Machine-learning estimates.

ML-r²SCAN with HSE06 band edges run on monoclinic BaWTeO₅F₂ [P2₁/c], sulfur on the fluorine site, under the most favorable growth conditions for the defect (remark: further charges may be stable) finished: formation energy with Fermi level in mid gap = 2.9 eV
ML-r²SCAN with HSE06 band edges run on orthorhombic Y₃O₄Br [Cmcm], selenium on the bromine site, under the most favorable growth conditions for the defect (remark: further charges may be stable) finished: formation energy with Fermi level in mid gap = 0.2 eV
ML-r²SCAN with HSE06 band edges run on monoclinic RbBTe₃ [P2₁/c], rubidium monovacancy, under the most favorable growth conditions for the defect (remark: further charges may be stable) finished: formation energy with Fermi level in mid gap = 0.2 eV
ML-r²SCAN+rVV10 with HSE06 band edges run on monoclinic HgGa₄As₄S [C2], gallium on the mercury site, under the most favorable growth conditions for the defect (remark: further charges may be stable) finished: formation energy with Fermi level in mid gap = 0.2 eV
ML-r²SCAN+rVV10 with HSE06 band edges run on triclinic K₂Au₂GeTe₄ [P1̄], magnesium on the germanium site, under the most favorable growth conditions for the defect (remark: further charges may be stable) finished: formation energy with Fermi level in mid gap = 1.2 eV
ML-r²SCAN with HSE06 band edges run on hexagonal MgTe [P6₃/mmc], tellurium interstitial, under the most favorable growth conditions for the defect (remark: further charges may be stable) finished: formation energy with Fermi level in mid gap = 2.5 eV
ML-r²SCAN+rVV10 with HSE06 band edges run on monoclinic Cu₃Ga₃Te₄Se₂ [C2], magnesium on the gallium site, under the most favorable growth conditions for the defect (remark: further charges may be stable) finished: formation energy with Fermi level in mid gap = 0.2 eV
an ML model of the study of a defect (r²SCAN+rVV10, against HSE06's band edges) run on monoclinic SnBr₄ [P2₁/c], selenium on the bromine site (remark: further charges may be stable) finished: defect's formation energy in mid-gap, under the growth that favours it = 1.3 eV
ML-r²SCAN with HSE06 band edges run on tetragonal Cs₂PbSi [I4₁cd], lead monovacancy, under the most favorable growth conditions for the defect (remark: further charges may be stable) finished: formation energy with Fermi level in mid gap = 1.0 eV
ML-r²SCAN with HSE06 band edges run on trigonal B₆AsP₅ [P3m1], boron monovacancy, under the most favorable growth conditions for the defect (remark: further charges may be stable) finished: formation energy with Fermi level in mid gap = 3.1 eV
an ML model of the study of a defect (r²SCAN+rVV10, against HSE06's band edges) run on Sb8Se3S9 [P-1], interstitial H (remark: further charges may be stable) finished: defect's formation energy in mid-gap, under the growth that favours it = 0.8 eV
ML-r²SCAN with HSE06 band edges run on monoclinic Ni₂Ti₃O₈ [C2/m], nickel on the titanium site, under the most favorable growth conditions for the defect (remark: further charges may be stable) finished: formation energy with Fermi level in mid gap = 0.7 eV